Machine-learning estimates, not calculations

When the Al_Hf-In_Hf pair in o-HfO2 (Pca21) is calculated with ML-HSE06 (remark: shallow levels aren't counted), the transition level above valence band (+1/0) is 0.48 eV.